1. CaK2GeS4 (No. 18): ML-HSE predicted band-gap energy 3.70 eV